non-crystalline Hf0.4Ta0.34Si0.26O2.17 | ML-r2SCAN+rVV10 (remark: a learned potential made the glass) | formation energy: -3.25 eV/atom